Estimates, from a fitted model

# ML-estimated high-frequency dielectric constant; ML-estimated relative permittivity
Tb2Re2Sn2O11: 4.8 19
KZnCl3: 2.7 7.1
Sr6CeSb5: 9 18
Se4Sb3: 17 90
BaNbGa3Co2O11: 4.3 16
In2NiSn3Se3S4: 11 33
PtBr: 8.0 8
TbBr2.98I0.02: 3.7 7.9